Approximate values: calculated results with some random noise added.

For Sbᵢ diffusion in BN (F-43m, zinc-blende, singly negative), approximate HSE06 gives the migration barrier for 3D percolation as about 5.60 eV.
Next is Pdᵢ diffusion in Y₃Al₅O₁₂ (Ia-3d, garnet, net charge 0), where approximate HSE06 puts the migration barrier for 3D percolation at about 0.1 eV.
For Oᵢ diffusion in ZnS (F-43m, zinc-blende, net charge 0), the migration barrier for 3D percolation at the approximate HSE06 level of theory is 1.8 eV.
We consider Alᵢ diffusion in C (Fd-3m, diamond-cubic, singly positive), for which the approximate HSE06 migration barrier for 3D percolation is about 0.67 eV.
The approximate r2SCAN migration barrier for 3D percolation for Crᵢ diffusion in ZnTe (singly positive, unpaired electrons: 5) is 0.1 eV.
Going by approximate r2SCAN, the migration barrier in the (0 0 1) plane for Auᵢ diffusion in BN (P6₃/mmc, hexagonal, singly positive) should be 1.03 eV.
Using approximate HSE06, we find that the E_m along [0 0 1] for F migration by the interstitial mechanism in SnO2 (P42/mnm, rutile, charge -1) is 0.25 eV.
The approximate HSE06 result for the migration barrier for 3D percolation of Ptᵢ diffusion in Sc₂O₃ (Ia-3, bixbyite, doubly positive) is about 1.48 eV.
